Machine-learning estimates, not calculations

Within ML-HSE06 hybrid DFT, Ta on Al's site next to interstitial O in theta-Al2O3 in C2/m is found to have an E_bind for neutral pair from neutral constituents (isolated defects minus complex) of 5.75 eV. Ta_Hf-Fe_i in hafnium(IV) oxide (HfO2) in Pca21 was studied in surrogate HSE06 hybrid DFT (remark: shallow levels aren't counted), where its (+2/+1) charge transition level below the CBM equals 2.76 eV. Within ML-HSE06 hybrid DFT, a pair made of a silver substitutional and a vanadium substitutional in diamond cubic elemental silicon in Fd-3m (remark: shallow levels aren't counted) is found to have a (0/-1) charge transition level below the CBM of 0.43 eV. Zr_Si-H_i in beta-trisilicon tetranitride in P63/m was studied in ML-HSE06 hybrid DFT (remark: shallow levels aren't counted), where its (+1/-1) charge transition level above the VBM equals 3.01 eV. Within ML-predicted HSE06 hybrid DFT, Be_In-Fe_In in ZB indium monophosphide is found to have an E_bind for Be_In (q = -1) + Fe_In (q = 0) + h⁺ -> (Be_In–Fe_In) (q = 0) (isolated defects minus complex) of 0.22 eV. Al_In-Na_In in bixbyite diindium trioxide was studied in estimated HSE06 hybrid DFT, where its E_bind for n-type limit, EF = Ec (isolated defects minus complex) equals 0.11 eV. Cl_O-Mo_Ga in beta-gallium sesquioxide was studied in surrogate HSE06 hybrid DFT (remark: shallow levels aren't counted), where its (+2/+1) charge transition level below the CBM equals 1.61 eV. Sc_Zr-Zr_i in monoclinic zirconium(IV) oxide in P21/c was studied in ML-estimated HSE06 hybrid DFT, where its E_bind for Sc_Zr (q = -1) + Zr_i (q = +4) -> (Sc_Zr–Zr_i) (q = +3) (isolated defects minus complex) equals 1.49 eV. Within ML-predicted HSE06 hybrid DFT, Ca_Ga-P_As in cubic gallium monoarsenide is found to have an E_bind for neutral pair from neutral constituents (isolated defects minus complex) of 0.18 eV. Within surrogate HSE06 hybrid DFT, Ca_Zr-Ge_Zr in ordered Hf0.5Zr0.5O2 in Pc (an ordered alloy) is found to have an E_bind for Ca_Zr (q = -2) + Ge_Zr (q = 0) -> (Ca_Zr–Ge_Zr) (q = -2) (isolated defects minus complex) of 0.31 eV. K_Sn-Si_Sn in tetragonal tin(II) oxide was studied in ML-predicted HSE06 hybrid DFT, where its E_bind for K_Sn (q = -1) + Si_Sn (q = 0) -> (K_Sn–Si_Sn) (q = -1) (isolated defects minus complex) equals 0.32 eV. Within estimated HSE06 hybrid DFT, B_Ga-B_Ga in alpha-gallium mononitride is found to have an E_bind for B_Ga (q = 0) + B_Ga (q = 0) -> (B_Ga–B_Ga) (q = 0) (isolated defects minus complex) of -0.05 eV. Within ML-HSE06 hybrid DFT, As_B-S_N in zinc-blende boron nitride is found to have an E_bind for As_B (q = -2) + S_N (q = +1) -> (As_B–S_N) (q = -1) (isolated defects minus complex) of 2.71 eV. Interstitial zirconium diffusion in zinc monosulfide (ZnS) in F-43m (zinc-blende, net charge +4) was studied in ML-r2SCAN meta-GGA, where its migration barrier equals 1.85 eV. N_O-Ta_Ga in indium gallium zinc oxide (InGaZnO4) in P2/m (an ordered alloy) was studied in ML-predicted HSE06 hybrid DFT, where its E_bind for neutral pair from neutral constituents (isolated defects minus complex) equals 2.03 eV. Migration of the Mn_Ge–V_Ge pair in germanium (Ge) in Fd-3m (diamond-cubic, doubly positive) was studied in surrogate r2SCAN meta-GGA, where its migration barrier equals 1.16 eV. Al_Si-Y_Si in 4H-carborundum was studied in ML-estimated HSE06 hybrid DFT (remark: shallow levels aren't counted), where its (+1/0) charge transition level above the VBM equals 0 eV. Within estimated HSE06 hybrid DFT, Lu_Cu-Zn_Cu in red copper oxide (Cu2O) in Pn-3m is found to have an E_bind for Lu_Cu (q = +1) + Zn_Cu (q = +1) -> (Lu_Cu–Zn_Cu) (q = +2) (isolated defects minus complex) of -0.07 eV. Cr_i-K_i in wurtzite zinc monoxide was studied in estimated HSE06 hybrid DFT, where its E_bind for Cr_i (q = 0) + K_i (q = +1) -> (Cr_i–K_i) (q = +1) (isolated defects minus complex) equals 0.2 eV. Within surrogate r2SCAN meta-GGA, interstitial manganese diffusion in gallium(III) antimonide (GaSb) in F-43m (zinc-blende, singly positive) is found to have a migration barrier of 0.6 eV. Ga_B-V_As in cubic boron monoarsenide was studied in ML-predicted HSE06 hybrid DFT, where its E_bind for p-type limit, EF = Ev (isolated defects minus complex) equals 1.4 eV. Within estimated HSE06 hybrid DFT, Si_Al-O_i in wurtzite aluminium nitride in P63mc is found to have an E_bind for neutral pair from neutral constituents (isolated defects minus complex) of 2.61 eV. Sb_Sn-Cl_i in rutile tin(IV) oxide in P42/mnm was studied in ML-HSE06 hybrid DFT, where its E_bind for Sb_Sn (q = +1) + Cl_i (q = +1) + 2 e⁻ -> (Sb_Sn–Cl_i) (q = 0) (isolated defects minus complex) equals -0.4 eV.